Output of a DFT surrogate for possibly hypothetical materials (not simulated directly).

trigonal Zr4TiN in No. 164; ML-DFT (r2SCAN); resistivity at 300 K: 92 μΩ cm
VRuIrAl in F-43m; ML-DFT (r2SCAN); resistivity at 300 K: 57 μΩ cm
orthorhombic HfNiTl in No. 62; ML-DFT (r2SCAN); resistivity at 300 K: 58 μΩ cm
Ni6CuGa5 in Cmmm; ML-DFT (r2SCAN); resistivity at 300 K: 10.2 μΩ cm
V5Si4Ge4Mo5Pd8 in P1; ML-DFT (r2SCAN); resistivity at 300 K: 142 μΩ cm
monoclinic Ca2Cu2Fe in No. 15; ML-DFT (PBEsol); resistivity at 300 K: 40.9 μΩ cm
trigonal ZrB3 in No. 162; ML-DFT (r2SCAN); resistivity at 300 K: 14.1 μΩ cm
orthorhombic CaAl12Zn2Mo3Pd in No. 63; ML-DFT (r2SCAN); resistivity at 300 K: 33.0 μΩ cm
orthorhombic copper(II) telluride (CuTe) in No. 63; ML-DFT (r2SCAN); resistivity at 300 K: 31.9 μΩ cm
CaFeRhP2 in I-4m2; ML-PBEsol+SOC; resistivity at 300 K: 58 μΩ cm
hexagonal TmPtSn in No. 189; ML-DFT (r2SCAN); resistivity at 300 K: 29.5 μΩ cm
Sc3B3C in P-3m1; ML-DFT (PBEsol); resistivity at 300 K: 24.0 μΩ cm
orthorhombic Hf6Ge7B7Os2 in No. 67; ML-DFT (r2SCAN); resistivity at 300 K: 49 μΩ cm
orthorhombic Fe2IrAl in No. 71; ML-DFT (PBEsol); resistivity at 300 K: 16.3 μΩ cm
cubic RhPdZn2 in No. 225; ML-PBEsol+SOC; resistivity at 300 K: 3.71 μΩ cm
Hf4Si3AsTe4 in P-42m; ML-DFT (r2SCAN); resistivity at 300 K: 16.5 μΩ cm
rhombohedral Mg9Zn3Se4N4 in No. 160; ML-DFT (r2SCAN); resistivity at 300 K: 38.1 μΩ cm
orthorhombic Mo4B in No. 63; ML-DFT (PBEsol); resistivity at 300 K: 28.1 μΩ cm
trigonal Sc6Nb6Rh2W21 in No. 147; ML-PBEsol+SOC; resistivity at 300 K: 35.2 μΩ cm
orthorhombic SRO (SrRuO3) in No. 62; ML-DFT (PBEsol); resistivity at 300 K: 58 μΩ cm
Y8HfN6 in R-3; ML-DFT (r2SCAN); resistivity at 300 K: 32.0 μΩ cm
LaThTe6 in I-4; ML-DFT (PBEsol); resistivity at 300 K: 36.6 μΩ cm
orthorhombic La3CoGe2As in No. 65; ML-DFT (r2SCAN); resistivity at 300 K: 126 μΩ cm
cubic Co3Pt3Si4 in No. 229; ML-DFT (r2SCAN); resistivity at 300 K: 40.1 μΩ cm